Formula & Symmetry & Case & Theory & Filled surface states above valence top [eV] \\
\hline
lanthanum gallium tungsten oxide (LaGaWO$_6$) & P$\bar{3}$1c & (10$\bar{1}$2) facet & ML-r²SCAN & 0.403 \\
CuCa2(PO4)2 & P-1 & (011) surface & ML-r²SCAN & 0.267 \\
scandium nickel antimonide (ScNiSb) & F$\bar{4}$3m & (100) facet & ML-r²SCAN & 0.265 \\
thallium strontium tantalum chloride (Tl$_2$SrTa$_6$Cl$_{18}$) & R$\bar{3}$ & (0001) facet & ML-r²SCAN & 0.140 \\
Ag$_3$O$_{11}$P$_3$Th(001) surface & P$\bar{1}$ & - & ML-r²SCAN & 0.286 \\
molybdenum nitride (MoN$_2$) & I4/m & (100) facet & ML-r²SCAN & 0.186 \\
schafarzikite-type MgO$_4$Sb$_2$(110) surface & - & - & ML-r2SCAN+U & 0.518 \\
sodium lanthanum ruthenium sulfide (NaLa$_2$RuS$_6$) & P2$_1$/c & (010) facet & ML-r²SCAN & 0.194 \\
Ca2GeSe4 & Pnma & (100) surface & ML-r2SCAN+rVV10 & 0.59 \\
C$_7$H$_9$Cl$_4$Pd$_2$NO(1$\bar{1}$0) surface & P$\bar{1}$ & - & ML-r2SCAN+rVV10 & 0.241 \\
MgAlGaTe4 & I-4 & (110) surface & ML-r2SCAN+rVV10 & 0.287 \\
Rb4BaBr6 & R-3c & (10-14) surface & ML-r2SCAN+rVV10 & 0.211 \\
TmWO4Br & P-1 & (001) surface & ML-r²SCAN & 0.199 \\
Sr3As2 & I-42d & (101) surface & ML-r2SCAN+rVV10 & 0.199 \\
calcium titanium sulfide (Ca$_2$TiS$_4$) & Fddd & (001) facet & ML-r²SCAN & 0.281 \\
Al$_4$O$_8$Si(110) surface & Cc & - & ML-r²SCAN & 0.64 \\
Li$_3$PSe$_4$(010) surface & Pmn2$_1$ & - & ML-r²SCAN & 0.160 \\
BaOs2O6 & Fddd & (010) surface & ML-r²SCAN & 0.233 \\
magnesium vanadium oxide (MgV$_4$O$_{10}$) & P$\bar{1}$ & (100) facet & ML-r2SCAN+U & 0.407 \\
AsBaO$_8$PSi(11$\bar{1}$) surface & Cc & - & ML-r²SCAN & 1.06 \\
Ge$_2$MgO$_6$Zn(110) surface & C2/c & - & ML-r²SCAN & 0.266 \\
strontium iron indium oxide (SrFe$_4$InO$_7$) & P2$_1$ & (001) facet & ML-r2SCAN+U & 0.246 \\
Ca$_2$IKO$_6$(100) surface & C2 & - & ML-r²SCAN & 0.392 \\
IrVO4 & P2/c & (010) surface & ML-r2SCAN+U & 0.153 \\
sodium iron sulfide (Na$_2$FeS$_2$) & Ibam & (130) facet & ML-r2SCAN+rVV10 & 0.156 \\
VGaO3 & R-3c & (01-18) surface & ML-r2SCAN+U & 0.262 \\
lithium holmium bismuth oxide (Li$_3$Ho$_2$BiO$_6$) & Fddd & (010) facet & ML-r²SCAN & 0.238 \\
Li$_2$P$_2$Se$_6$(401) surface & C2/m & - & ML-r2SCAN+rVV10 & 0.156 \\
O$_4$SiTc(010) surface & Cmmm & - & ML-r²SCAN & 0.351 \\
AgBaIn$_4$K$_4$Te$_9$Y(001) surface & P$\bar{1}$ & - & ML-r2SCAN+rVV10 & 0.219 \\
Co3Al4(PO4)6 & P-1 & (010) surface & ML-r2SCAN+U & 0.318 \\
cadmium indium tantalum nitride (Cd$_2$InTaN$_4$) & Pmn2$_1$ & (010) facet & ML-r²SCAN & 0.167 \\